Compound	Symmetry	Functional	Mean electron mass [m_e]
MnSr$_{2}$Br$_{6}$	P2$_{1}$/c, monoclinic	ML-r²SCAN+rVV10	5
AgSO$_{3}$F	C2/m, monoclinic	ML-r²SCAN+rVV10	0.6
Se$_{14}$H$_{17}$IO$_{3}$	P$\bar{1}$, triclinic	ML-r²SCAN+rVV10	1.7
PdFe$_{2}$NaF$_{11}$	P4$_{2}$nm, tetragonal	ML-r²SCAN+U	4
GaCaNaH$_{6}$	P321, trigonal	ML-r²SCAN	0.5
NpK$_{2}$S$_{3}$	C2/m, monoclinic	ML-r²SCAN+rVV10	14
Si$_{2}$ON$_{2}$	Ima2, orthorhombic	ML-r²SCAN	0.5
Fe$_{3}$MnAs$_{5}$O$_{25}$	P1, triclinic	ML-r²SCAN+U	23
In4SnO8	R3m	ML-r²SCAN+rVV10	0.22
CaZn$_{2}$Se$_{3}$	P3m1, trigonal	ML-r²SCAN+rVV10	0.18
MoO$_{8}$N$_{2}$	P2$_{1}$/c, monoclinic	ML-r²SCAN+rVV10	9
TaNb2V5O20	I41/amd	ML-r²SCAN	0.8